the GaP(110) [F$\bar{4}$3m]/BeSe(100) [F$\bar{4}$3m] interface was studied in ML-r²SCAN+rVV10 with HSE06 band edges, where its valence band lineup (GaP measured from BeSe) equals 0.42 eV.